Machine-learning estimates for known or invented materials (not simulated directly):

ML-r2SCAN+rVV10 predicts that the Ti2NbSe2 homobilayer (remark: this method failed a lab check) has a separation work of 0.44 J m-2.

an ML model of a learned potential gives glassy As-Te-S (26 at.% Te and 17 at.% S, balance As) a density of 4.6 g/cm3.

ML-r2SCAN+rVV10 predicts that ZrLi2S3 in C2/m, No. 12 (remark: without LO-TO splitting) has a top zone-centre optical mode of 371 cm⁻¹.

ML-r2SCANh gives LaPb2NaSe4 in Imma, No. 74 a predicted bandgap energy of 2.2 eV.

ML-r2SCAN+rVV10 gives a Cd3MgS4(102) slab in I-42m, No. 121 an E_vac − E_VBM of 6.4 eV.

ML-DFT (r2SCAN) gives the (211) surface of Cu2FeGeSe4 in I-42m (from the bulk band edges) an E_vac − E_VBM of 5.3 eV.

ML-r2SCAN+rVV10 predicts that PdSnLaSe4 in P2_1/m, No. 11 has a predicted bandgap energy of 0.0 eV.

ML-HSE06 + SOC gives the InGaP (In fraction 0.5)/MgS heterojunction, strained to GaAs (110) (remark: this method failed a lab check) a valence band lineup (In0.5Ga0.5P measured from MgS) of 2.1 eV.

ML-DFT (r2SCAN) predicts that the (11-20) surface of Cu5Sn in R32 has a specific surface energy of 1.2 J m-2.

ML-r2SCAN+rVV10 predicts that Na3NdBr6 in R-3 has an enthalpy of formation of -1.9 eV/atom.

ML-DFT (r2SCAN) predicts that ZnSeS2 in Ama2, No. 40 has an average LTC at 300 K excluding isotope scattering, from r2SCAN Boltzmann transport calculations of 4 W m⁻¹ K⁻¹.

ML-r2SCAN+rVV10 predicts that NiY4Sr4Na4Sb6 in I4/mmm, No. 139 has an enthalpy of formation of -0.9 eV/atom.

ML-hybrid DFT (HSE06) predicts that Zr2SnO6 in Pbcn, No. 60 (remark: without LO-TO splitting) has a top zone-centre optical mode of 790 cm⁻¹.

ML-DFT (r2SCAN) predicts that a Zn3IrBa(001) slab in I4mm, No. 107 has a work function Φ of 2.4 eV.

ML-r2SCAN+rVV10 predicts that TiCa4As4 in P4/mnc, No. 128 (remark: without LO-TO splitting) has a top zone-centre optical mode of 350 cm⁻¹.

ML-r2SCAN with hybrid band edges predicts that Ta0.5Ti0.5O1.64N0.41 on a GaN substrate (remark: a learned potential made the glass; this method failed a lab check) has a conduction band lineup (Ta0.5Ti0.5O1.64N0.41 measured from GaN) of 0.5 eV.

ML-DFT (r2SCAN) gives ZrPbCa2O6 in P2_1/c, No. 14 (remark: without LO-TO splitting) a top zone-centre optical mode of 695 cm⁻¹.

ML-DFT (r2SCAN) gives Ag3Ni2Y in I4/mmm, No. 139 a plasma energy of 3.9 eV.

ML-DFT (r2SCAN) predicts that melt-quenched amorphous W-Al-Ti (14 at.% Al and 14 at.% Ti, balance W) (remark: a learned potential made the glass) has a density of 14.7 g/cm3.

ML-DFT (r2SCAN) gives Mn2YGeC in Cmcm, No. 63 a plasma energy of 2.1 eV.

ML-r2SCAN+rVV10 predicts that a neutral Se vacancy in Na2TiSe3 in C2/m (Se-rich) has a formation energy of 2.9 eV.

ML-r2SCAN+rVV10 with HSE06 band edges gives Fm-3m NaCl(100) on I-42d CaGeN2(001), fit 2 a valence band lineup (NaCl measured from CaGeN2) of -2.7 eV.

ML-DFT (r2SCAN) predicts that Ir6PbSc5 in Immm, No. 71 has an enthalpy of formation of -0.9 eV/atom.

ML-DFT (r2SCAN) gives a C19H20INO3(10-14) slab in R-3m, No. 166 (from the bulk band edges) an E_vac − E_VBM of 5.4 eV.

ML-r2SCAN with HSE06 band edges gives NiP on top of diamond (111) (remark: this method failed a lab check) an n-type Schottky barrier of 4.3 eV.

ML-r2SCAN+rVV10 gives R-3m NaTmS2(10-14) on P-3m1 TiSe2(0001) (remark: this method failed a lab check) an interface separation energy of 0.4 J m-2.

ML-r2SCAN with HSE06 band edges predicts that Ta5B6 on top of ZnO (000-1) (remark: this method failed a lab check) has an n-type Schottky barrier of 0.1 eV.

ML-r2SCAN+rVV10 gives glassy Ge-As-Te-Se (26 at.% As, 22 at.% Te and 10 at.% Se, balance Ge) (remark: a learned potential made the glass) a density of 5.2 g/cm3.

ML-DFT (r2SCAN) gives TaGe2 on Cd2SeTe(110) a γ_int of 1.2 J m-2.

ML-DFT (r2SCAN) predicts that InMg5P9 in P2_1/c, No. 14 has a predicted bandgap energy of 1.4 eV.

ML-r2SCAN+rVV10 gives AlLaCaO4 in I4mm, No. 107 a bulk modulus B0 of 173 GPa.

ML-DFT (r2SCAN) predicts that Cd4O3S in Pmn2_1, No. 31 has a clamped-ion permittivity ε∞ computed with the r2SCAN functional of 6.1.